Compound; Space group; System; Theory; Diffusion barrier [eV]
rhombohedral MgZrO3 (magnesium zirconium trioxide); R3c; migration of the O vacancy, ion charge: -2, path: the easiest; ML-r²SCAN on a learned potential's paths; 0.94
tetragonal ZnGa2Se4 (zinc selenogallate); I-4; Se_i migration, path: the easiest; ML-r²SCAN+rVV10 on a learned potential's paths; 0.45
tetragonal ScInSb2; P-4m2; Sc_i migration, ion charge: 3, path: the easiest; ML-HSE06 on a learned potential's paths; 0.86
monoclinic ZnBa5Se6; C2/m; migration of the Ba vacancy, ion charge: 2, path: the easiest; ML-HSE06 on a learned potential's paths; 0.92
WMoS4; P-6m2; S migration by the interstitial mechanism, path: the easiest; ML-r²SCAN+rVV10 on a learned potential's paths; 0.26
scheelite calcium wolframate; -; migration of the Ca vacancy, ion charge: 2, path: the easiest; ML-r²SCAN on a learned potential's paths; 1.91
Ca2ZnAsP; P21/c; Ca migration by the vacancy mechanism, charge: 2, path: the easiest; ML-r²SCAN on a learned potential's paths; 0.91
BAuO3; Pbcm; B migration by the vacancy mechanism, charge: 3, path: the easiest; ML-HSE06 on a learned potential's paths; 1.90
cubic Ba2Ge; Fm-3m; Ge_i migration, path: the easiest; ML-r²SCAN on a learned potential's paths; 0.77
orthorhombic Ir2CaSi; Pnma; Ir_i migration, path: the easiest; ML-r²SCAN on a learned potential's paths; 0.85
orthorhombic Lu2BaO4; Cmcm; O_i migration, ion charge: -2, path: the easiest; ML-HSE06 on a learned potential's paths; 0.41
Mg5SeS4; I4/mmm; Mg migration by the interstitial mechanism, charge: 1, path: the easiest; ML-HSE06 on a learned potential's paths; 0.56
tetragonal SnCdCu2Te4; I-42m; migration of the Cu vacancy, ion charge: 1, path: the easiest; ML-r²SCAN on a learned potential's paths; 1.01
cubic Nb2Cu; Pa-3; migration of the Cu vacancy, path: the easiest; ML-r²SCAN on a learned potential's paths; 0.88
Ti3GaC4; Ia-3d; C migration by the vacancy mechanism, path: the easiest; ML-r²SCAN on a learned potential's paths; 1.51
tetragonal ZnAg2GeTe4; I-4; migration of the Ag vacancy, path: the easiest; ML-r²SCAN+rVV10 on a learned potential's paths; 0.65
tetragonal SrBa3Si4O12; I4mm; migration of the Ba vacancy, ion charge: 2, path: the easiest; ML-r²SCAN on a learned potential's paths; 1.51
cubic WV7C8; Fm-3m; migration of the C vacancy, path: the easiest; ML-r²SCAN on a learned potential's paths; 2.94
orthorhombic CdSnP2 (cadmium tin diphosphide); Cmmm; migration of the Cd vacancy, ion charge: 2, path: the easiest; ML-HSE06 on a learned potential's paths; 1.02
orthorhombic La3Si2O8Br; Cmce; Br_i migration, ion charge: -1, path: the easiest; ML-HSE06 on a learned potential's paths; 0.19
hexagonal Mo3C2H; P-62m; H_i migration, path: the easiest; ML-r²SCAN on a learned potential's paths; 0.91
cubic Ru3Bi4O12; I-43d; migration of the Ru vacancy, ion charge: 3, path: the easiest; ML-HSE06 on a learned potential's paths; 2.54
NiRh6Ir5; Cmmm; Ni migration by the interstitial mechanism, path: the easiest; ML-r²SCAN on a learned potential's paths; 0.63
trigonal Hf2NiO6; P321; migration of the Hf vacancy, ion charge: 2, path: the easiest; ML-HSE06 on a learned potential's paths; 2.74
orthorhombic CaSe (calcium monoselenide); Pnma; migration of the Se vacancy, ion charge: -2, path: the easiest; ML-HSE06 on a learned potential's paths; 1.46
tetragonal MgAg2GeTe4; I-42m; Ag_i migration, ion charge: 1, path: the easiest; ML-HSE06 on a learned potential's paths; 0.25
rhombohedral Sc7CaO4; R3m; O_i migration, path: the easiest; ML-r²SCAN on a learned potential's paths; 1.61
tetragonal ordered Sr0.75Ca0.25Se; P4/mmm; migration of the Sr vacancy, ion charge: 2, path: the easiest; ML-HSE06 on a learned potential's paths; 1.61
rhombohedral Hf7Ca2S16; R-3; Ca_i migration, ion charge: 2, path: the easiest; ML-r²SCAN on a learned potential's paths; 1.51
monoclinic Mo2Y5O12; C2; Y_i migration, ion charge: 3, path: the easiest; ML-r²SCAN+U on a learned potential's paths; 2.22
monoclinic CuKCsPO4; P21/m; migration of the O vacancy, ion charge: -2, path: the easiest; ML-HSE06 on a learned potential's paths; 0.59
hexagonal CaTlP3O9; P-6c2; Tl_i migration, ion charge: 1, path: the easiest; ML-r²SCAN on a learned potential's paths; 0.55